# Approximate values from a learned model for real and hypothetical materials (not calculations)

When PbZrO3/LaScO3 on NdScO3(001) is calculated with an ML model of a dielectric-dependent hybrid + spin-orbit coupling (remark: this method failed a lab check), the electron barrier from the first layer into the second is 2.02 eV.